Estimates, from a fitted model

# ML-estimated static dielectric constant
RuBi8Zr6SrO27 = 51
Bi0.9Sr0.1FeO2.925 = 45
V0.4FeTe0.6WO7 = 16
Ru0.68Co0.32O2 = 20
HNa3O8P2Sr = 8
Nb2CaEu3O9 = 29
In5LiSrO9 = 16
LaAgTeMoSe8 = 14
O6TaTiTm = 26
SrSn(PdO3)3 = 11
YCsTe2O6 (Pnma, no. 62) = 12
InVTe4 = 17
Ba2TbNbCe0.0178Yb0.0002O6.036 = 41
Ca5Ta4O15 = 36
Li0.92Cs0.08Br (Fm-3m, no. 225) = 12
KB5S8 = 7.4
KAuSe2O8 = 7.1
SbAsCl8O = 5.0
Eu2Se4O11 = 10
ZnNbKO4 (P4122, no. 91) = 11
Hf0.5Ti0.5PbO3 = 380
GePbI6 = 9
Hf3Yb2N6 = 33
SmCdO2 = 19
Ni2LuO4 = 13
Ba2HfAl2P2O12 = 10
Nb2TeO6 = 41
La2MnTl2O8 = 22
MoCd4N4O = 14
Na2As2H2O7 = 6.6
SrHf0.8Ti0.2Se3 = 43
CBr3 = 4.1